| crystal | space group | functional | G [GPa] |
|---|---|---|---|
| AgMnSe2 | P-3m1 | ML-DFT (r2SCAN) | 18 |
| La2Si4Rh7Pb2 | Pmm2 | ML-DFT (r2SCAN) | 57 |